Machine-learning estimates, not calculations

Crystal, System, Theory, Remark, Acceptor ionization energy (-1/0) [eV]
m-zirconium oxide, Ti_{Zr}–Na_{i} center, ML-predicted HSE06 hybrid DFT, shallow levels aren't counted, 4.84